Estimates, from a fitted model

Correction: the ML-estimated bulk modulus of Mn2Cu0.6Zn0.4O4 is 158 GPa. Correction: the ML-estimated bulk modulus of MgGe2 is 61 GPa. Correction: the ML-estimated bulk modulus of TaSe1.84Te0.16 is 45.9 GPa. Correction: the ML-estimated bulk modulus of NdMnAsO0.99F0.01 is 74 GPa. Correction: the ML-estimated bulk modulus of the Ho-Li compound Ho0.9Li0.1 (space group #194) is 53 GPa. Correction: the ML-estimated bulk modulus of VSF9 is 11.5 GPa.